Machine-learning estimates, not calculations

With ML-estimated r2SCAN+rVV10, we obtain for P-6m2 LiPd(10-11) on Pnma NiSi(001) a work of separation of 2.85 J m-2.

With ML-estimated r2SCAN+rVV10, we obtain for CoAl(110) [Pm-3m] with a NbAs2(20-1) [C2/m] overlayer a work of separation of 2.71 J m-2.

Calculations on ZrGeO4(001) [I4_1/a] with a TiAl3(001) [I4/mmm] overlayer with ML-estimated r2SCAN+rVV10 (remark: this method failed a lab check: work of separation) yield a work of separation of 1.66 J m-2.

Calculations on Sn(100) on a Sn-terminated 211 MAX-structured Zr2SnC(0001) substrate with ML-estimated r2SCAN+rVV10 (remark: this method has passed no lab check, and failed one on pairs that react) yield a work of separation of 1.52 J m-2.

With ML-estimated r2SCAN+rVV10, we obtain for AgAlSe2(101) [I-42d] with a RuO2(101) [P4_2/mnm] overlayer (remark: this method failed a lab check: work of separation) a work of separation of 1.19 J m-2.

Calculations on GaF3(01-12) [R-3c] with a LiPb(01-12) [R-3m] overlayer with ML-estimated r2SCAN+rVV10 (remark: this method failed a lab check: work of separation) yield a work of separation of 0.93 J m-2.

With ML-estimated r2SCAN+rVV10, we obtain for LaRhO3(110) [Pnma] with a Ru(0001) [P6_3/mmc] overlayer (remark: this method failed a lab check: work of separation) a work of separation of 2.52 J m-2.

With ML-estimated r2SCAN+rVV10, we obtain for Ti(0001) [P6_3/mmc] with an YSi2(10-10) [P6/mmm] overlayer a work of separation of 3.84 J m-2.

Calculations on Ba2HfS4(001) [I4/mmm] with an Y2Ge2O7(001) [P4_32_12] overlayer with ML-estimated r2SCAN+rVV10 yield a work of separation of 0.87 J m-2.

Calculations on Co(0001) on a pseudobrookite-structured Ta3N5(110) substrate with ML-estimated r2SCAN+rVV10 (remark: this method failed its lab check) yield a work of separation of 2.23 J m-2.

With ML-estimated r2SCAN+rVV10, we obtain for ScAlO3(110) [Pnma] with a CaCO3(0001) [R-3c] overlayer a work of separation of 1.67 J m-2.

With ML-estimated r2SCAN+rVV10, we obtain for PtO2(110) [Pnnm] with an Ag2SiO3(011) [P2_12_12_1] overlayer a work of separation of 1.16 J m-2.